Task: estimate the ML-r²SCAN result for LiHoP4O12 (C2/c).
Answer: conduction-band effective mass 0.54 m₀

Task: estimate the ML-r²SCAN result for ZrTi5Si (P4/mmm).
Answer: incompressibility 111 GPa